Output of a DFT surrogate for possibly hypothetical materials (not simulated directly):

ML-r²SCAN + SOC gives Sr3NbAg2F14 [C2/m] a valence-band linear Rashba/Dresselhaus spin-splitting coefficient of 0.0000 eV Å.
ML-r²SCAN gives Sc3Zn18Ga7Ag8Au2 [Imm2] a lowest plasmon excitation energy of 12.1 eV.
ML-r²SCAN predicts that Nb3Zn3Pt2 [Pmm2] has a v_F,rms of 3.86 ×10⁵ m/s.
ML-r²SCAN gives La4Rh2In5 [P2/m] a largest principal plasma frequency of 4.01 eV.